# Properties predicted by machine learning for real and hypothetical materials (not calculations)

[ML-DFT-r2SCAN] AlGaFe₂O₆ (P6₃cm) (remark: without LO-TO splitting): ω_max(Γ) = 777 cm⁻¹